Task: estimate the ML-HSE06 result for Ba₂Sc₂Ni₃Se₃O₁₇ [P3m1, No. 156].
Answer: refractive index anisotropy (Δn) 0.052

Q: What does ML-HSE06 give for MgMo₄Se₁₂ [Cmcm, No. 63]?
A: The refractive index anisotropy (Δn) is 0.718.

Q: What does ML-r²SCAN+U, of the electrons alone, at long wavelengths give for Te2O4(P2O7) [Pnma]?
A: The refractive index anisotropy (Δn) is 0.110.

Task: estimate the ML-r²SCAN and r²SCAN+rVV10 result for C₇H₇NO₄ [Pna2₁, No. 33].
Answer: refractive index anisotropy (Δn) 0.289

Q: What does ML-r²SCAN+U and HSE06 give for MnSnVO₆ [P2/c, No. 13]?
A: The refractive index anisotropy (Δn) is 0.293.

Q: What does ML-r2SCAN give for CdAl₄O₇ [C2/c, No. 15]?
A: The refractive index anisotropy (Δn) is 0.038.

Q: What does ML-HSE06 give for Co₂CdB₆O₁₂ [P2₁2₁2₁, No. 19]?
A: The refractive index anisotropy (Δn) is 0.033.

Q: What does ML-r²SCAN and r²SCAN+rVV10 give for GaTiSbO₆ [Fdd2, No. 43]?
A: The refractive index anisotropy (Δn) is 0.146.